Rough figures, taken from calculations and perturbed at random.

Based on approximate HSE06, the E_bind (energy released on pairing) for neutral pair from neutral constituents for a substitutional C impurity at the As site neighboring interstitial H (C(As)–H(i)) in c-BAs is estimated at 2.60 eV.
Approximate r2SCAN+rVV10 | Pd2Si (10-10) covered by NiAl (110) | separation work | about 3.25 J/m2
Applied to I4/mmm Ca4As2O(001) on P63mc AlN(10-10), approximate r2SCAN+rVV10 with HSE06 band edges gives the conduction band lineup (Ca4As2O measured from AlN) as about -2.17 eV.
Evaluating the valence band lineup (WSSe measured from GaS) for the 2D heterostructure GaS/WSSe (remark: this method failed a lab check: barrier for holes) with approximate r2SCAN+rVV10 with HSE06 band edges gives 1.33 eV.
With exchange and correlation described by approximate r²SCAN, the energy of the lowest-lying structure found with net charge +2 and pair distance 3.83 Å, referenced to the closest pair for a substitutional F impurity at the O site neighboring a substitutional Zr impurity at the In site (F(O)–Zr(In)) in cubic In2O3 is 0.0 eV.
Here the E_bind (energy released on pairing) for neutral pair from neutral constituents for a substitutional Sn impurity at the Ga site neighboring interstitial H (Sn(Ga)–H(i)) in GaAs is given by approximate HSE06 as 1.5 eV.
Turning to TiNi on InGaAs2(001) (remark: this method failed its lab check), the approximate r2SCAN with HSE06 band edges hole barrier height amounts to about 0.58 eV.
The approximate HSE06 with spin–orbit coupling number for the valence band lineup (Hg0.25Mg0.75Se0.8125Te0.1875 measured from Hg0.125Zn0.875Se0.1875Te0.8125) of the interface of Hg0.25Mg0.75Se0.8125Te0.1875 with Hg0.125Zn0.875Se0.1875Te0.8125, strained to GaSb (001) is about -0.6 eV.
Checked the approximate HSE06 2D migration barrier in the (0 0 1) plane for W migration by the interstitial mechanism in BeO (P63mc, wurtzite, charge +2, unpaired electrons: 2) and got about 1.06 eV.
Within approximate r2SCAN+rVV10 with HSE06 band edges, the hole barrier height for Fm-3m TbAs(100) on P-43m Cu3NbSe4(100) (remark: this method failed a lab check: a barrier's change between two metals on one substrate; 4f levels left out) comes to 1.85 eV.
System: F on O's site next to interstitial H in MgO (Fm-3m); functional: approximate HSE06; transition level (2+/0) below E_c: 2.52 eV.
This section concerns vacancy-mediated La diffusion on the B sublattice in zinc blende BAs (triply negative), whose migration barrier for 3D diffusion in approximate HSE06 is about 2.97 eV.
Approximate PBE0 | a substitutional Nb impurity at the Hf site neighboring an O monovacancy (Nb(Hf)–V(O)) in monoclinic HfO2 | E_bind (energy released on pairing) for (Nb(Hf)-V(O))⁺ from Nb(Hf)⁰ + V(O)⁺ | 0.41 eV
For the E_bind (energy released on pairing) for neutral pair from neutral constituents for a substitutional N impurity at the O site neighboring a substitutional Sn impurity at the Ga site (N(O)–Sn(Ga)) in beta-Ga2O3 (#12), the approximate HSE06 value is about 2.14 eV.
